Output of a DFT surrogate for possibly hypothetical materials (not first-principles results).

We ran ML-r2SCAN with HSE06 band edges on a Zr dopant on an Y site (Zr_Y) in YCrSe₃ (Pnma) (remark: further charges may be stable) and found that its transition level above valence band (+1/0) is 0.8 eV. We ran ML-HSE06 on a N dopant on an O site (N_O) in BaIn₂O₄ (P2₁/c) (remark: further charges may be stable) and found that its transition level above valence band (+1/0) is 1.2 eV. When an O vacancy defect (Vac_O) in YAs₅O₁₄ (C2/c) is calculated with ML-HSE06 (remark: further charges may be stable), the transition level above valence band (+1/0) is 2.3 eV. We ran ML-DD-RSH-CAM on Mg on Na's site in YNaTe2 (P3m1) (remark: further charges may be stable) and found that its transition level above valence band (+1/0) is 2.2 eV. We ran ML-HSE06 on a Si dopant on a Sn site (Si_Sn) in NH₄SnBr₃ (Pnma) (remark: further charges may be stable) and found that its transition level above valence band (+1/0) is 1.3 eV. We ran ML-HSE06 on a Mg dopant on a Cu site (Mg_Cu) in CuGaTeS (Cc) (remark: further charges may be stable) and found that its transition level above valence band (+1/0) is 1.6 eV. We ran ML-r2SCAN+rVV10 with HSE06 band edges on Mn on W's site in WSe2 (P63/mmc) (remark: further charges may be stable) and found that its transition level above valence band (+1/0) is 0.3 eV. We ran ML-HSE06 on Al vacancy in Al4GeC4 (P63mc) (remark: further charges may be stable) and found that its transition level above valence band (+1/0) is 0.9 eV. When Sb vacancy in Ta2FeIrGeSb (Pmn21) is calculated with ML-r2SCAN+rVV10 with HSE06 band edges (remark: further charges may be stable), the transition level above valence band (+1/0) is 0.7 eV. We ran ML-HSE06 on a Ce dopant on a Sr site (Ce_Sr) in Sr₅Ge₂N₆ (C2/c) (remark: further charges may be stable) and found that its transition level above valence band (+1/0) is 2.5 eV. We ran ML-r2SCAN with HSE06 band edges on interstitial H in Mo2O4(P2O7) (Pnma) (remark: further charges may be stable) and found that its transition level above valence band (+1/0) is 2.9 eV. We ran ML-HSE06 on a terbium dopant on a ruthenium site in RuMnO₃ (I4/m, tetragonal) (remark: further charges may be stable; 4f levels left out) and found that its transition level above valence band (+1/0) is 0.5 eV.